Estimated by a model fitted to DFT

crystal & system & theory & result \\
\hline
polar orthorhombic HfO2 & first-neighbour pair formed by Ca occupying one Hf site and substitutional Ca on the Hf site & ML-predicted HSE06 & fixed-charge binding energy for Ca_Hf(-2) + Ca_Hf(0) → Ca_Hf–Ca_Hf(-2) 0.6 eV \\
wurtzite ZnO & substitutional I on the O sublattice paired with a Co atom at an interstitial site & ML-HSE06 & binding energy (positive if they attract) (I_O(+1) + Co_i(+1) → I_O–Co_i(+2)) -0.49 eV \\